# Values estimated by a neural network (not first-principles results)

ML-r2SCAN run on La₂Pt₃AgSn₄ (space group P4̄m2, tetragonal) finished: ΔHf = -0.87 eV per atom
ML-r2SCAN run on La₂ZnGa₂ (space group C2/m, monoclinic) finished: ΔHf = -0.63 eV per atom
ML-r2SCAN run on Ga27AsN26 (space group I-4m2) finished: ΔHf = -0.59 eV per atom
ML-r2SCAN+rVV10 run on C5H7GaBrNO2 (space group Pc) finished: ΔHf = -0.44 eV per atom
ML-r2SCAN run on YOs₂Si₂ (space group I4/mmm, tetragonal) finished: ΔHf = -0.78 eV per atom
ML-r2SCAN+rVV10 run on C₁₁H₁₀BrNO₃ (space group P2₁, monoclinic) finished: ΔHf = -0.21 eV per atom
ML-r2SCAN run on LiMg8Sc6Sn3P (space group P-6) finished: ΔHf = -0.45 eV per atom
ML-r2SCAN run on Sr2Zn2O7 (space group Pnma) finished: ΔHf = -1.54 eV per atom
ML-r2SCAN+rVV10 run on dimethyltellurium diiodide (space group C2/c, monoclinic) finished: ΔHf = -0.15 eV per atom
ML-r2SCAN run on Mg14AlSi (space group Amm2) finished: ΔHf = 0.03 eV per atom
ML-r2SCAN run on ZrSi₂O₆ (space group P1̄, triclinic) finished: ΔHf = -3.23 eV per atom
ML-r2SCAN run on Y₃Pt₄Zn₇ (space group C2/m, monoclinic) finished: ΔHf = -0.79 eV per atom
ML-r2SCAN run on Ca₈Ga₇SiRu₁₆C₈ (space group Pmm2, orthorhombic) finished: ΔHf = -0.35 eV per atom
ML-PBEsol run on MoTc₂Ga (space group P4/mmm, tetragonal) finished: ΔHf = -0.12 eV per atom
ML-r2SCAN+U run on Y₃MgAg₉Cl₆F₂₀ (space group P1̄, triclinic) finished: ΔHf = -2.23 eV per atom
ML-r2SCAN run on NpRu6Ga5 (space group Cmmm) finished: ΔHf = -0.39 eV per atom